# Properties predicted by machine learning for known or invented materials

| Crystal | Space group | Functional | Interband ε2 (0.75 eV) |
|---|---|---|---|
| orthorhombic SrTi6Ga6 intermetallic | Immm, #71 | ML-DFT (r2SCAN) | 41.1 |
| cubic ZrTi3V42Ir7Ru9 | Fm-3, #202 | ML-DFT (r2SCAN) | 64 |
| tetragonal LaO2Pt2 | I4/mmm, #139 | ML-DFT (r2SCAN) | 6.2 |
| orthorhombic ordered YSb0.75As0.25 | Cmmm, #65 | ML-r2SCAN+rVV10 | 4.06 |
| La3ZnAl12 | P4/mmm | ML-DFT (r2SCAN) | 59 |
| tetragonal Zr2RhIn8 intermetallic | P4/mmm, #123 | ML-DFT (r2SCAN) | 39.1 |
| monoclinic Sn6SSe5 | C2/m, #12 | ML-r2SCAN+rVV10 | 16.1 |
| NbRuPtNi | I-4m2 | ML-DFT (r2SCAN) | 46.8 |
| rhombohedral In2Ba17 intermetallic | R-3m, #166 | ML-DFT (r2SCAN) | 34.5 |
| orthorhombic Ba3Mg intermetallic | Cmcm, #63 | ML-DFT (r2SCAN) | 37.1 |
| monoclinic ScSb2P | Pm, #6 | ML-r2SCAN+rVV10 | 32.4 |
| orthorhombic BaPd5Bi2 intermetallic | Immm, #71 | ML-DFT (r2SCAN) | 38.3 |